Predictions of a model fitted to DFT for real and hypothetical materials

1. Sn9Ge3Sb4As8 (No. 139): ML-r²SCAN+rVV10 bulk elastic modulus 67 GPa
2. La2Pt4InSn (No. 164): ML-r²SCAN estimated E_gap 0.0 eV